Machine-learning estimates for real and hypothetical materials (not simulated directly).

When amorphous Si34Ca32B22Al12 oxynitride with 10% N is calculated with ML-r2SCAN+rVV10 (remark: a learned potential made the glass), the Young's modulus is 73 GPa. We ran ML-r2SCAN on Ni–Co–Hf amorphous alloy (45 at.% Ni, 35 at.% Co and 20 at.% Hf) (remark: a learned potential made the glass; the modulus is about 15% above a fully relaxed glass's) and found that its Young's modulus is 134 GPa. We ran ML-r2SCAN+rVV10 on a-Ba0.61Hf0.39Ox (remark: a learned potential made the glass) and found that its Young's modulus is 56 GPa. When a-Zr-La-Hf-O-N (cation ratio Zr:La:Hf = 37:36:27, N/(N+O) = 0.69) is calculated with ML-r2SCAN+rVV10 (remark: a learned potential made the glass), the Young's modulus is 111 GPa. We ran ML-r2SCAN+rVV10 on a-Zr–N (35 at.% Zr and 65 at.% N, 2.375 g/cm3) (remark: a learned potential made the glass) and found that its Young's modulus is 170 GPa. When Ni–Co–P amorphous alloy (67 at.% Ni, 13 at.% Co and 20 at.% P) is calculated with ML-r2SCAN (remark: a learned potential made the glass; the modulus is about 15% above a fully relaxed glass's), the Young's modulus is 124 GPa. When amorphous Ge25In13Ag6Te56 is calculated with ML-r2SCAN+rVV10 (remark: a learned potential made the glass), the Young's modulus is 28.5 GPa. When a-Na-W-O-N (cation ratio Na:W = 84:16, N/(N+O) = 0.18) is calculated with ML-r2SCAN+rVV10 (remark: a learned potential made the glass), the Young's modulus is 37.3 GPa. We ran ML-r2SCAN on Fe–Mg–Al amorphous alloy (50 at.% Fe, 32 at.% Mg and 18 at.% Al) (remark: a learned potential made the glass; the modulus is about 15% above a fully relaxed glass's) and found that its Young's modulus is 87 GPa. When Ir–Co–W–B amorphous alloy (49 at.% Ir, 10 at.% Co, 6 at.% W and 35 at.% B) is calculated with ML-r2SCAN (remark: a learned potential made the glass; the modulus is about 15% above a fully relaxed glass's), the Young's modulus is 189 GPa. We ran ML-r2SCAN+rVV10 on amorphous Si44B35P17Ge4 oxide (remark: a learned potential made the glass) and found that its Young's modulus is 46.9 GPa. When amorphous B48N39C13 at 3.070 g/cm³ is calculated with ML-r2SCAN+rVV10 (remark: a learned potential made the glass), the Young's modulus is 528 GPa.